Machine-learning estimates for real and hypothetical materials

Q: What does ML-RPBE give for CoZn3(112) surface [I4/mmm]?
A: The H adsorption energy (RPBE) is -0.2 eV.

Task: estimate the ML model of the study of adsorption in HSE06+D4 (starting from r2SCAN's structures) result for the (100) surface of LaMgPd4 [F-43m].
Answer: energy change on hydrogen adsorption using the HSE06 hybrid functional with Grimme's D4 dispersion -0.7 eV

Task: estimate the ML model of the study of adsorption in HSE06+D4 (starting from r2SCAN's structures) result for MgBeAs2O7(221) surface [Pn-3m].
Answer: H2O adsorption energy (HSE06+D4) -1.4 eV

Q: What does an ML model of the study of adsorption in HSE06 (starting from r2SCAN's structures) give for SrMg2Ni2(001) surface [I4/mmm]?
A: The OH adsorption energy (HSE06) is -1.7 eV.

Q: What does ML-RPBE give for W3Re2N4(10-10) surface [P6_3/mmc]?
A: The O adsorption energy (RPBE) is -1.1 eV.

Q: What does ML-r2SCAN give for the (100) surface of ZrCoSb [F-43m]?
A: The ΔE_ads(NH3) at the r²SCAN level is -1.3 eV.

Task: estimate the ML model of the study of adsorption in HSE06+D4 (starting from r2SCAN's structures) result for the (101) surface of CaAg2Sn2 [C2/m].
Answer: NH3 adsorption energy (HSE06+D4) -0.9 eV

Task: estimate the ML-RPBE result for CaFe2Si4Ge3Ru9(011) surface [Imm2].
Answer: O adsorption energy (RPBE) -0.4 eV